Estimated by a model fitted to DFT

NiSb₂(010) on SnSe₂(0001) / ML-predicted r²SCAN+rVV10 (remark: this method failed a lab check: work of separation) / work per unit area to separate the interface into two free surfaces: 0.3 J/m^2
P-3m1 Pd3P2S8(0001) on R-3 CrGeTe3(0001) / ML-predicted r²SCAN+rVV10 / work per unit area to separate the interface into two free surfaces: 0.2 J/m^2
SrCaSi(001) on GaS(0001) / ML-predicted r²SCAN+rVV10 / work per unit area to separate the interface into two free surfaces: 0.8 J/m^2
HoS(100) on AgAuF₄(100) / ML-predicted r²SCAN+rVV10 (remark: this method failed a lab check: work of separation) / work per unit area to separate the interface into two free surfaces: 3.6 J/m^2
BaMoO₃(100) on Ca(100) / ML-predicted r²SCAN+rVV10 / work per unit area to separate the interface into two free surfaces: 2.8 J/m^2
VRh₃(100) on RuAl(110) / ML-predicted r²SCAN+rVV10 / work per unit area to separate the interface into two free surfaces: 5.1 J/m^2
V₈N(110) on Y₂BiO₂(101) / ML-predicted r²SCAN+rVV10 / work per unit area to separate the interface into two free surfaces: 2.5 J/m^2
V(100) on BAs(100) / ML-predicted r²SCAN+rVV10 (remark: this method failed a lab check: work of separation) / work per unit area to separate the interface into two free surfaces: 3.8 J/m^2